Estimates for ideal, clean interfaces

With estimated r2SCAN+rVV10, we obtain for P63/mmc Sr(0001) on Fd-3m LiGa(111) an interfacial work of separation of 1.15 J m-2.
With estimated r2SCAN+rVV10, we obtain for HfRu(100) on V3Sb(100) an interfacial work of separation of 4.51 J m-2.
Calculations on TaB2(10-11) on ScPt3(111) with estimated r2SCAN+rVV10 yield an interfacial work of separation of 3.46 J m-2.
Calculations on YGe(010) on NiGe(101) with estimated r2SCAN+rVV10 yield an interfacial work of separation of 2.64 J m-2.